None of the values below was calculated or measured; each is a machine-learned estimate of what the named method would yield. Some random noise has been added.

Density functional theory with ML-DFT-HSE06 puts the binding energy (isolated defects minus complex) for neutral defects for the (Cr_Ge–Tiᵢ) defect complex in Ge at 2.2 eV.
With exchange and correlation described by ML-DFT-HSE06, the sequential binding energy (energy with which the preformed neutral cluster holds one further neutral interstitial) for a dopant-vacancy complex of composition P2V in silicon (Si) after capturing nickel at an interstitial site is 3.48 eV.
The Eb (neutral defects, energy cost of separating the pair) for a complex of Mg incorporated on the Ge sublattice and the Pt interstitial in zinc blende SiGe (F-43m, no. 216, ordered alloy phase), according to ML-DFT-HSE06, is about 3.3 eV.
Evaluating the pairing energy (> 0 is attractive) for neutral pair from neutral constituents for a Mo–Na defect pair (Mo_i–Na_i) in diamond cubic Si (No. 227) with ML-DFT-HSE06 gives about 0.95 eV.
Q: What is the ML-DFT-HSE06 pair binding energy (energy cost of separating the pair) for neutral pair from neutral constituents for a complex of Nb in an interstitial position and Zn on a lattice site in diamond-cubic Ge (Fd-3m)? A: about 1.64 eV.
The ML-DFT-HSE06 prediction for the binding energy (positive if they attract) (between neutral defects) of the V(Ge)-Cl(i) complex in germanium is about 2.30 eV.
The short answer is that the ML-DFT-HSE06 association energy (positive = bound) for neutral defects for a vacancy of Ge next to Ag on Ge's site in diamond-cubic Ge (Fd-3m) is 1.72 eV.
Based on ML-DFT-HSE06, the interstitial-to-cluster binding energy for an interstitial molybdenum atom trapped by the Be2V complex in Ge (remark: all defects neutral) is estimated at 2.4 eV.
For a monovacancy with two Te and one Ge substituted in its first shell in silicon, ML-DFT-HSE06 gives the total complex binding energy (summed formation energies of the neutral constituents minus that of the neutral cluster) as about 6.4 eV.
